Surrogate-model predictions

## Ni(001) on Na2O(111) (antifluorite structure)
ML-estimated r2SCAN+rVV10 results
remark: this method failed a lab check: a work of adhesion's change between two substrates
W<sub>sep</sub>: 0.68 J/m^2

## C2/m CuAl(11-2) with a Pm-3m AuZn(110) overlayer
ML-estimated r2SCAN+rVV10 results
W<sub>sep</sub>: 2.34 J/m^2